TiFe2Ga on Si(111) by ML-r2SCAN => interface energy 0.40 J/m2
Cu(111) on an Y₂O₃(110) (bixbyite structure) substrate by ML-r²SCAN+rVV10 (remark: this method failed a lab check) => work of separation 1.12 J/m2